Estimates for ideal, clean interfaces

* rutile RuO$_{2}$(101) grown on β′-NbRu(110): surrogate r²SCAN+rVV10 work of separation 4.57 J/m²
* fcc Al(111) grown on cubic V$_{3}$Sb(100): surrogate r²SCAN+rVV10 work of separation 3.14 J/m²